Estimates for ideal, clean interfaces

Crystal; Functional; Remark; Work of separation per unit area [J/m^2]
film of ThGe(100) on cubic zinc sulfide (100); surrogate r2SCAN+rVV10; this method failed a lab check: work of separation; 1.1
Pm-3m Ni3Si(111) on Fddd TiGe2(001); surrogate r2SCAN+rVV10; -; 4
film of Nb3S4(10-10) on pentamolybdenum trisilicide (100); surrogate r2SCAN+rVV10; -; 2.3
film of cobalt disilicide (111) on VNi3(101); surrogate r2SCAN+rVV10; -; 5
film of TmTl(100) on indium phosphide (100); surrogate r2SCAN+rVV10; this method failed a lab check: work of separation; 2.9
P-62m TaN(10-10) on F-43m LiAlGe(110); surrogate r2SCAN+rVV10; this method failed a lab check: work of separation; 2.3
film of dimolybdenum boride (001) on Mn3Ga(001); surrogate r2SCAN+rVV10; -; 5.1
film of α-W(100) on barium hexafluorogermanate (10-10); surrogate r2SCAN+rVV10; this method failed a lab check: work of separation; 1